Estimated by a model fitted to DFT

compound & functional & remark & result \\
\hline
Pn-3m SiC2N4(111) on P-3m1 BaMg2Sb2(0001) & ML-estimated r²SCAN+rVV10 & - & work of separation per unit area 1.06 J/m² \\
Ru(0001) bonded to AlN(10$\bar{1}$0) (wurtzite structure) & ML-estimated r²SCAN+rVV10 & this method failed its lab check & interface separation energy 2.7 J/m² \\
I4/mmm HfH2(101) on Im-3m Ta(110) & ML-estimated r²SCAN+rVV10 & - & work of separation per unit area 3.76 J/m² \\
cubic V$_{3}$Sb(100) on a hexagonal Hf(0001) substrate & ML-estimated r²SCAN+rVV10 & - & work of separation per unit area 3.73 J/m² \\
Tl(0001) on TaB(101) (CrB structure) & ML-estimated r²SCAN+rVV10 & this method has passed no lab check, and failed one on pairs that react & interface separation energy 1.76 J/m² \\
P4/nmm CuMnAs(001) on P63/mmc CrSb(10-10) & ML-estimated r²SCAN+rVV10 & - & work of separation per unit area 2.1 J/m² \\
P42/mnm V8N(100) on R-3m B6P(10-11) & ML-estimated r²SCAN+rVV10 & this method failed a lab check: work of separation & work of separation per unit area 5 J/m² \\
hexagonal Pt$_{2}$Si$_{3}$(0001) on a tetragonal Ta$_{5}$Ge$_{3}$(110) substrate & ML-estimated r²SCAN+rVV10 & - & work of separation per unit area 3.72 J/m² \\
trigonal Ti$_{3}$O(10$\bar{1}$1) on a tetragonal Sr$_{2}$ZnN$_{2}$(110) substrate & ML-estimated r²SCAN+rVV10 & this method failed a lab check: work of separation & work of separation per unit area 2.52 J/m² \\
Cr(110) bonded to ThO$_{2}$(111) (fluorite structure) & ML-estimated r²SCAN+rVV10 & this method failed a lab check: a work of adhesion's change between two substrates & interface separation energy 1.75 J/m² \\
fcc Rh(111) on a fcc Pb(110) substrate & ML-estimated r²SCAN+rVV10 & - & work of separation per unit area 2.69 J/m² \\
Cmcm Pd3S(001) on P63/mmc Ti2InN(0001) & ML-estimated r²SCAN+rVV10 & - & work of separation per unit area 4.42 J/m² \\
tetragonal MnPd(001) on an orthorhombic IrSi(011) substrate & ML-estimated r²SCAN+rVV10 & - & work of separation per unit area 3.48 J/m² \\
tetragonal FeNi(100) on a cubic ZnGa$_{2}$O$_{4}$(110) substrate & ML-estimated r²SCAN+rVV10 & this method failed a lab check: work of separation & work of separation per unit area 2.18 J/m² \\
Pm-3m HoHg(100) on Pnma Ba3GeO(010) & ML-estimated r²SCAN+rVV10 & this method failed a lab check: work of separation & work of separation per unit area 1.57 J/m² \\
AlB2-type YSi$_{2}$(10$\bar{1}$1) on a hexagonal Hf(10$\bar{1}$1) substrate & ML-estimated r²SCAN+rVV10 & - & work of separation per unit area 3.12 J/m² \\